Learned estimates of DFT results for known or invented materials.

Crystal  Symmetry  System  Method  Remark  Acceptor ionization energy (0/1-) [eV]
Ag$_{2}$MgGeS$_{4}$  Pmn2$_{1}$, orthorhombic  gallium atom occupying a germanium lattice site  ML-DFT-HSE06  further charges may be stable  0.22
Li2O2  C2/m  Ru on O's site  ML-DFT-HSE06  further charges may be stable  3.97
Ag7TaS6  Pc  V on Ta's site  ML-DD-RSH-CAM  further charges may be stable  0.99
BaMo4O8(PO4)2  I-42m  K on Ba's site  ML-r²SCAN with HSE06 band edges  further charges may be stable  1.42
Mg$_{3}$Nb$_{2}$AuO$_{6}$  P$\bar{1}$, triclinic  oxygen self-interstitial  ML-r²SCAN with HSE06 band edges  further charges may be stable  0.49
HgZnGeS$_{4}$  I$\bar{4}$, tetragonal  missing mercury atom  ML-DD-RSH-CAM  further charges may be stable  1.17
BaCd3(CO3)4  R32  interstitial O  ML-DFT-HSE06  further charges may be stable  1.96
Rb2TeO4  Ama2  Te on Rb's site  ML-r²SCAN with HSE06 band edges  further charges may be stable  3.46
CdAu$_{2}$SnS$_{4}$  C2/m, monoclinic  missing sulfur atom  ML-DFT-HSE06  further charges may be stable  1.15
Y(SeO3)F  P21/m  interstitial H  ML-DD-RSH-CAM  further charges may be stable  4.85
Sm2O3  Cc  O vacancy  ML-DFT-r2SCAN  further charges may be stable; 4f levels left out  4.73
spinel zinc thioaluminate  -  magnesium atom occupying an aluminum lattice site  ML-r²SCAN with HSE06 band edges  further charges may be stable  0.40
Mg$_{2}$TiSiN$_{4}$  Pmn2$_{1}$, orthorhombic  silicon self-interstitial  ML-DFT-HSE06  further charges may be stable  3.52
ZnSm2S4  Fd-3m  Zn on Sm's site  ML-r²SCAN with HSE06 band edges  further charges may be stable; 4f levels left out  0.49
silicon disulfide  Ibam, orthorhombic  aluminum atom occupying a silicon lattice site  ML-DFT-HSE06  further charges may be stable  0.70
BeSnAsP  I2$_{1}$2$_{1}$2$_{1}$, orthorhombic  oxygen atom occupying an arsenic lattice site  ML-DFT-HSE06  further charges may be stable  0.42
LaMg$_{2}$NbN$_{4}$  Pmn2$_{1}$, orthorhombic  chromium atom occupying a niobium lattice site  ML-DFT-HSE06  further charges may be stable  2.12
La$_{2}$Cu$_{2}$O$_{2}$TeS  P4mm, tetragonal  nitrogen atom occupying a sulfur lattice site  ML-DD-RSH-CAM  further charges may be stable  0.73
potassium ditungstate  P$\bar{1}$, triclinic  missing tungsten atom  ML-r²SCAN with HSE06 band edges  further charges may be stable  2.30
Ag$_{2}$MgSiS$_{4}$  Pc, monoclinic  missing silver atom  ML-r²SCAN with HSE06 band edges  further charges may be stable  0.37
YScO3  Ibca  Cl on O's site  ML-DFT-HSE06  further charges may be stable  5.16
Ag$_{2}$GaAlS$_{4}$  I$\bar{4}$, tetragonal  missing sulfur atom  ML-DD-RSH-CAM  further charges may be stable  2.71
BaAl$_{4}$O$_{7}$  Pnma, orthorhombic  magnesium atom occupying an aluminum lattice site  ML-DFT-HSE06  further charges may be stable  1.09